Formula & Symmetry & Method & Width of the hyperbolic region [eV] \\
\hline
Pd4GeAs3 & P-6m2, no. 187 & ML-DFT (r2SCAN) & 0.000 \\